# Predictions of a model fitted to DFT for real and hypothetical materials (not calculations)

ML-r2SCAN+rVV10 run on As₂Sn₂Te₂Se₃(011̄3) (#164) finished: ionization potential = 4.67 eV
ML-r2SCAN+rVV10 run on Te₄Pd₅Pt₁₅Se₁₂ (#123) finished: heat of formation = -0.29 eV atom⁻¹
an ML model of a dielectric-dependent hybrid + SOC run on interface of La₀.₅Y₀.₅Sc₀.₂₅In₀.₇₅O₃ with PbZr₀.₇₅Sn₀.₂₅O₃, coherently strained to (001)-oriented BaSnO₃ (remark: this method failed a lab check) finished: conduction band offset of the second layer with respect to the first layer = -1.13 eV
ML-r2SCAN with HSE06 band edges run on Ba₆TiNb₄O₁₈ (#166), fluorine replacing oxygen (F_O), in the growth that favours it most (remark: further charges may be stable) finished: midgap formation energy = -1.05 eV
ML-hybrid DFT (HSE06) run on Cu₂CdGeSe₄(100) (#82), from the bulk band edges finished: ionization potential = 5.67 eV
ML-r2SCAN and r2SCAN+rVV10 run on Sc₂In₂S₃O₃ (#19) finished: clamped-ion dielectric permittivity ε(∞) = 6.17
ML-r2SCAN+D3 run on amorphous Ge12Si8Ga8Se72 (remark: a learned potential made the glass) finished: formation energy = -0.25 eV atom⁻¹
ML-r2SCAN with HSE06 band edges run on Cu2HgGeSeS3 (Cm), F on Se's site, in the growth that favours it most (remark: further charges may be stable) finished: midgap formation energy = 0.83 eV
ML-DFT (r2SCAN) run on MoO3 (P-1), (110) surface, from the bulk band edges finished: ionization potential = 8.27 eV
ML-DFT (r2SCAN) run on Th₁₃Ta₃P₁₆ (#221) finished: predicted band gap = 0.00 eV
ML-r2SCAN+rVV10 run on Rb3YCe2S6 (C2/m) finished: predicted band gap = 0.81 eV
ML-r2SCAN with hybrid band edges run on amorphous Sc0.9Si0.1O1.55 on monolayer WS2 (remark: a learned potential made the glass; this method failed a lab check) finished: ΔEc (barrier for electrons) = 2.37 eV
ML-r2SCAN+rVV10 run on iridium(001) coating on strontium orthotitanate (001) (K2NiF4 type) (remark: this method failed a lab check) finished: reversible work per unit area to separate the interface into two free surfaces = 1.46 J/m2
ML-DFT (r2SCAN) run on Sc₅SiS₅ (#12) finished: incompressibility = 81 GPa
ML-DFT (r2SCAN) run on BaPd(PO₄)₂ (#15) (remark: without LO-TO splitting) finished: highest phonon wavenumber at q = 0 (without LO–TO splitting) = 1169 cm^-1
an ML model of the study of a defect (r2SCAN, against HSE06's band edges) run on Sm₂MgPdO₆ (#14), lutetium replacing palladium (Lu_Pd) (remark: further charges may be stable) finished: defect formation energy E_f (EF at midgap, most favorable chemical potentials) = 1.32 eV
ML-DFT (r2SCAN) run on Si-Ta-O-N glass (cation ratio Si:Ta = 58:42, N/(N+O) = 0.36) (remark: a learned potential made the glass) finished: predicted band gap (tail states included) = 2.40 eV
ML-r2SCAN+rVV10 run on ZnGeWSiOx glass (Zn:Ge:W:Si = 43:26:24:7) (remark: a learned potential made the glass) finished: ρ = 5.24 g/cm^3
ML-DFT (r2SCAN) run on GaSiCN (I212121) finished: predicted band gap = 2.61 eV
ML-r2SCAN+rVV10 run on TaZnSnOx glass (Ta:Zn:Sn = 45:36:19) (remark: a learned potential made the glass) finished: formation energy = -2.43 eV atom⁻¹
ML-r2SCAN, quasi-harmonic to first order run on TbGa₃O₆ (#60) finished: r²SCAN orientation-averaged coefficient of linear thermal expansion at 300 K = 7.4 10⁻⁶/K
ML-hybrid DFT (HSE06) run on Na₄Sc₃AsSe₈ (#166) finished: predicted band gap = 2.23 eV
ML-DFT (r2SCAN) run on AgNb₂Se₄ (#156) finished: room-temperature resistivity = 149 uOhm cm
ML-DFT (r2SCAN) run on Ca5Y3O12 (P-1), (11-2) surface finished: ionization potential = 4.76 eV